All values below are estimates from a machine-learned model of what the named method would give, not calculations or measurements. Some random noise has been added.

Next is the S_{Sb}–W_{i} pair in zinc blende gallium antimonide, where surrogate HSE06 hybrid DFT puts the binding energy (positive if they attract) (between neutral defects) at 0.7 eV.
Surrogate r2SCAN meta-GGA | lanthanum monosilicide (FeB type) on germanium(110) with interstitial Pd at the interface (remark: an idealized interface) | solute segregation energy (energy with the dopant at its preferred interface site less that with it in the semiconductor) | about -2.5 eV
With exchange and correlation described by surrogate HSE06 hybrid DFT, the complex binding energy for neutral pair from neutral constituents (positive if bound) for interstitial B next to interstitial O in zinc-blende SiGe (F-43m, an ordered alloy) is 1.7 eV.
Going by surrogate r2SCAN meta-GGA, the best-site segregation energy for VPd₃ on SiGe(100) with an extra Cl atom between lattice sites at the interface (remark: an idealized interface) should be -2.2 eV.
When a layer of bismuth(0001) on a substrate of niobium monoxide (110) with Cl at 10.0 atoms per nm² sandwiched between them (remark: this method has passed no lab check, and failed one on pairs that react) is treated with surrogate r2SCAN+rVV10, the work of separation (relaxed, with the impurity staying on whichever surface gives the lower energy) is about 0.5 J/m2.
Property: dopant segregation energy (best interface site relative to the semiconductor interior, negative if the interface is preferred); system: an interface between TiIr (relaxed from COD 1523519) and silicon(110) containing Zn substituting for Si (remark: an idealized interface); surrogate r2SCAN meta-GGA value: -2.1 eV.
System: diamond cubic Si (Fd-3m) containing one Pt atom in an interstitial position attached to a monovacancy with four Sb substituted in its first shell (remark: all defects neutral); functional: surrogate HSE06 hybrid DFT; interstitial trapping energy: about 1.15 eV.
In the surrogate r2SCAN+rVV10 description of an interface holding 2.5 atoms of Mg per square nanometre between copper(111) and molybdenum dioxide (010) (remark: this method has passed no lab check, and failed one on pairs that react), the interfacial work of separation is about 1.3 J/m2.
If surrogate HSE06 hybrid DFT is used for a Ba-on-Sn substitution adjacent to a P-on-O substitution in rutile SnO2 (P42/mnm, #136), the resulting pairing energy (neutral defects, energy released on pairing) is 3.5 eV.
Method: surrogate HSE06 hybrid DFT; property: pairing energy (neutral pair from neutral constituents, positive if bound); structure: a vacancy of P next to C on P's site in zinc-blende GaP (F-43m); value: 2.12 eV.
Property: relaxed work of adhesion; system: the indium(101)/scandium phosphate (100) interface with 1/2 ML of O (remark: this method failed a lab check: a work of adhesion's change between two substrates); surrogate r2SCAN+rVV10 value: about 0.6 J/m2.
The surrogate HSE06 hybrid DFT data give the binding energy (positive if they attract) (between neutral defects) for the oxygen–oxygen complex (O_i–O_Si) in zinc-blende SiGe (No. 216, alloy in an ordered configuration) as about 1.5 eV.
Based on surrogate HSE06 hybrid DFT, the E$_{bind}$ for neutral defects (energy cost of separating the pair) for the Hf–vacancy complex (Hf$_\text{Zn}$–v$_\text{In}$) in monoclinic IGZO (P2/m, ordered alloy) is estimated at 3.8 eV.
For reference, the surrogate r2SCAN+rVV10 impurity-modified work of separation for niobium(110) deposited over 2.3 atoms/nm² of Si on titanium nitride (110) (remark: this method has passed no lab check, and failed one on pairs that react) is 4.03 J/m2.
Turning to a pair made of an interstitial Na atom and Si on a lattice site in diamond-cubic Ge (Fd-3m), the surrogate HSE06 hybrid DFT E_bind (neutral defects, > 0 is attractive) amounts to about -0.10 eV.
Going by surrogate HSE06 hybrid DFT, the defect-defect binding energy for an extra Na atom on the monolayer as a nearest neighbour of an added N atom on top of the layer in ML molybdenum disulfide (remark: all defects neutral) should be 1.5 eV.
For reference, the surrogate r2SCAN meta-GGA relaxed work of separation (cost per unit area of detaching the film, with the impurity on the more favourable face) for an interface holding S at an areal density of 14.0 nm^-2 between gold(111) and Nb-terminated niobium diboride (0001) (remark: not checked against measurements) is 0.58 J/m2.
